Surrogate-model predictions for known or invented materials (not first-principles results):

formula; space group; system; theory; remark; result
SnIn6Mn4F18; P312, no. 149; -; ML-r²SCAN+U; -; average electron effective mass 0.77 m_0
non-crystalline 60Sc2O3-40La2O3 (mol%); -; -; ML-r²SCAN; a learned potential made the glass; εs 23.2
WSc2O6; P321, no. 150; Co_{i}; an ML model of the study of a defect (r²SCAN, against HSE06's band edges); further charges may be stable; defect formation energy (DFE) with EF at the center of the band gap, under defect-favoring growth conditions -0.40 eV
ScAgSrSe3; P21/m, no. 11; T = 300 K; ML-r²SCAN; -; lattice contribution to thermal conductivity in the isotopically pure limit 1.24 W m-1 K-1
Tc3Pt; P42/mmc, no. 131; (111) facet; ML-r²SCAN; -; work function Φ 4.68 eV
Bi2LiRb3Te; P21/c, no. 14; -; ML-r²SCAN; -; clamped-ion permittivity ε∞ computed with the r2SCAN functional 6.72
Ag3CsSe2; C2/m, no. 12; (131) facet, from the bulk band edges; ML-HSE; -; VBM depth below vacuum 4.70 eV
GaScLi2; Aem2, no. 39; -; ML-r²SCAN; -; E_form -0.30 eV atom⁻¹
PbS5; P21/m, no. 11; (001) facet; an ML model of the study of adsorption in HSE06 (starting from r²SCAN's structures); -; CO adsorption energy (HSE06) -0.03 eV
Zr12Ti5Bi2N2; P-31m; -; ML-r²SCAN; -; bulk resistivity at room temperature 189 μΩ-cm
non-crystalline 57.3SiO2-15.2B2O3-20.7CaO-6.7Y2O3 (mol%); -; -; ML-r²SCAN+rVV10; a learned potential made the glass; per-atom formation energy -3.05 eV atom⁻¹
CsPTeO5; P32; Sr on Cs's site; ML-r²SCAN with HSE06 band edges; further charges may be stable; (0/−1) thermodynamic transition level above the valence band edge 3.85 eV
Na10Cs2I9Br3; C2/m, no. 12; -; ML-r²SCAN+rVV10; -; hole mass 2.23 m_0
amorphous Ti56Ge29Al8Ga7 oxide; -; -; ML-r²SCAN+rVV10; a learned potential made the glass; modulus of elasticity in tension 98 GPa
LaEr6Al12Fe2Sb3; P23; (111) surface; ML-r²SCAN; -; work function Φ 3.75 eV
Al2Ga2MgO7; P21/m, no. 11; (001) facet; ML-r²SCAN; -; VBM depth below vacuum 7.28 eV